{"formula": "VRh6Pt", "sg": "P4/mmm", "xc": "ML-r²SCAN", "density [g/cm3]": 13}
{"formula": "RhIn7La8O24", "sg": "P-1, #2", "xc": "ML-HSE06", "density [g/cm3]": 7.2}
{"formula": "Rb2Hf3O8", "sg": "P21/m, #11", "xc": "ML-r²SCAN0", "density [g/cm3]": 6.3}
{"formula": "HfY4N4", "sg": "R-3, #148", "xc": "ML-r²SCAN", "density [g/cm3]": 6.8}
{"formula": "Ga4AuCo3S8", "sg": "P1, #1", "xc": "ML-r²SCAN+rVV10", "density [g/cm3]": 5.0}
{"formula": "GaReBaP2", "sg": "P3m1, #156", "xc": "ML-r²SCAN", "density [g/cm3]": 6.6}
{"formula": "CuBi2TlS4", "sg": "Cmc21, #36", "xc": "ML-r²SCAN", "density [g/cm3]": 6.8}
{"formula": "Nb4Mg30SbO42", "sg": "Pca21, #29", "xc": "ML-r²SCAN", "density [g/cm3]": 4.1}